Within ML-r²SCAN, the (01-12) surface of Li4Mg2Zn2As3P [P3221] is found to have a surface energy of 0.66 J/m2.
the interface between NiAs2 and 6H-SiC (000-1) was studied in ML-r²SCAN with HSE06 band edges (remark: this method failed a lab check), where its electron barrier equals 1.22 eV.
R-3m Sr2NI (0001)/R-3c LaAlO3 (11-20) was studied in ML-r²SCAN+rVV10 (remark: this method failed a lab check), where its work of separation equals 0.30 J/m².
Within ML-r²SCAN+rVV10, AlPtTe4 [C2/m, No. 12] is found to have a bulk modulus of 43.4 GPa.